{"compound": "Sr2CuIr4Ge3", "space_group": "#115", "method": "ML-r2SCAN", "absorptive part of the interband relative permittivity at 2 eV": 19.7}
{"compound": "Au3Cu3Al2", "space_group": "#47", "method": "ML-r2SCAN", "absorptive part of the interband relative permittivity at 2 eV": 9.0}
{"compound": "Sc2Ni4Mg3", "space_group": "C2/m", "method": "ML-r2SCAN", "absorptive part of the interband relative permittivity at 2 eV": 14.5}
{"compound": "Ca3Cu2Ga7", "space_group": "#166", "method": "ML-r2SCAN", "absorptive part of the interband relative permittivity at 2 eV": 18.5}
{"compound": "ZnMo5", "space_group": "#12", "method": "ML-r2SCAN", "absorptive part of the interband relative permittivity at 2 eV": 34.0}
{"compound": "NbYMg2P2", "space_group": "P-3m1", "method": "ML-r2SCAN", "absorptive part of the interband relative permittivity at 2 eV": 13.5}
{"compound": "Y4RuIr2", "space_group": "#166", "method": "ML-r2SCAN", "absorptive part of the interband relative permittivity at 2 eV": 14.7}
{"compound": "P3Ca", "space_group": "Imm2", "method": "ML-r2SCAN", "absorptive part of the interband relative permittivity at 2 eV": 3.81}
{"compound": "VGa3FeCo3Au", "space_group": "R3m", "method": "ML-r2SCAN", "absorptive part of the interband relative permittivity at 2 eV": 25.4}
{"compound": "Ba21AlSi2RuO8", "space_group": "#44", "method": "ML-r2SCAN", "absorptive part of the interband relative permittivity at 2 eV": 7.5}
{"compound": "CrCuRuRh", "space_group": "#11", "method": "ML-r2SCAN", "absorptive part of the interband relative permittivity at 2 eV": 36.9}
{"compound": "CaPd4Zn6", "space_group": "P-6m2", "method": "ML-r2SCAN", "absorptive part of the interband relative permittivity at 2 eV": 10.7}
{"compound": "W5As4", "space_group": "I4/m", "method": "ML-r2SCAN", "absorptive part of the interband relative permittivity at 2 eV": 19.3}
{"compound": "Y4MgZnAl2", "space_group": "R-3m", "method": "ML-r2SCAN", "absorptive part of the interband relative permittivity at 2 eV": 25.3}
{"compound": "Na2SrSn4", "space_group": "#166", "method": "ML-r2SCAN", "absorptive part of the interband relative permittivity at 2 eV": 20.1}
{"compound": "MnNi6Pd", "space_group": "#123", "method": "ML-r2SCAN", "absorptive part of the interband relative permittivity at 2 eV": 22.7}
{"compound": "Au2Rh", "space_group": "#139", "method": "ML-r2SCAN", "absorptive part of the interband relative permittivity at 2 eV": 20.1}
{"compound": "LaPtCuGa2", "space_group": "#129", "method": "ML-r2SCAN", "absorptive part of the interband relative permittivity at 2 eV": 13.6}
{"compound": "ScSe2S6", "space_group": "#146", "method": "ML-r2SCAN+rVV10", "absorptive part of the interband relative permittivity at 2 eV": 1.42}
{"compound": "Ba2Mg3Zn6", "space_group": "#65", "method": "ML-r2SCAN", "absorptive part of the interband relative permittivity at 2 eV": 12.8}
{"compound": "Zr6Al2Ge11", "space_group": "#47", "method": "ML-r2SCAN", "absorptive part of the interband relative permittivity at 2 eV": 26.8}
{"compound": "AgRh2F11", "space_group": "#140", "method": "ML-r2SCAN", "absorptive part of the interband relative permittivity at 2 eV": 2.04}
{"compound": "Mg6InSn", "space_group": "#187", "method": "ML-r2SCAN", "absorptive part of the interband relative permittivity at 2 eV": 24.4}
{"compound": "CaLaNiIr", "space_group": "#102", "method": "ML-r2SCAN", "absorptive part of the interband relative permittivity at 2 eV": 18.3}
{"compound": "TeNb4Sb12", "space_group": "#204", "method": "ML-r2SCAN", "absorptive part of the interband relative permittivity at 2 eV": 24.3}
{"compound": "Hf2ZnSn5", "space_group": "#55", "method": "ML-r2SCAN", "absorptive part of the interband relative permittivity at 2 eV": 24.1}
{"compound": "Sn2Pt4Ge3P", "space_group": "#115", "method": "ML-r2SCAN", "absorptive part of the interband relative permittivity at 2 eV": 20.5}
{"compound": "La2Pd4AsGe3", "space_group": "#115", "method": "ML-r2SCAN", "absorptive part of the interband relative permittivity at 2 eV": 11.7}
{"compound": "ScLu3Ce12", "space_group": "P1", "method": "ML-r2SCAN", "absorptive part of the interband relative permittivity at 2 eV": 26.6}
{"compound": "URhSi", "space_group": "#62", "method": "ML-r2SCAN", "absorptive part of the interband relative permittivity at 2 eV": 23.7}
{"compound": "Sr3Ni4Ag2", "space_group": "#12", "method": "ML-r2SCAN", "absorptive part of the interband relative permittivity at 2 eV": 14.5}
{"compound": "YCo2Zr5", "space_group": "#71", "method": "ML-r2SCAN", "absorptive part of the interband relative permittivity at 2 eV": 22.4}